Estimates, from a fitted model

For each compound: ML-estimated bandgap [eV]; ML-estimated bulk modulus [GPa]; ML-estimated thermal conductivity [W/(cm K)]
LiBi₃Cl₁.₈₈I₀.₁₂O₄ = 3.15, 50, 0.0086
Cd₀.₈In₂.₁Ag₀.₁Se₀.₁Te₃.₉ = 1.03, 28, 0.0102
Ba2LiTa5P2O18 = 3.92, 100, 0.0180
orthorhombic Sn₂SbO₁.₉₄Se₀.₀₆I₃ (Cmcm) = 1.69, 22, 0.0074
Sm₂W₂O₉ (samarium tungsten oxide) = 3.90, 140, 0.0238
tetragonal Gd₀.₃₄Nd₀.₆₆VO₄ (gadolinium neodymium vanadium oxide) (I4₁/amd) = 3.58, 120, 0.064
RbCuS (rubidium copper sulfide) = 2.27, 24, 0.0147
Na2B7H5O14 = 6.31, 36, 0.0186
KRhO₂ (potassium rhodium oxide) = 1.85, 130, 0.076
ZnPTe3 (C2/m) = 1.34, 31, 0.0130
BaLiB₂.₈₅Hf₀.₁₅S₆ = 3.09, 24, 0.0138
hexagonal Eu₀.₁Gd₀.₉H₃O₃ (P6₃/m) = 5.62, 70, 0.0284
AgHg2GaSe4 = 0.61, 50, 0.0070
Ba2HfTe2S2 = 1.01, 51, 0.0076
Pb0.95Ba0.05O = 2.37, 27, 0.0174
Na2Si0.03Sn1.97Hg3S8 = 2.49, 26, 0.0070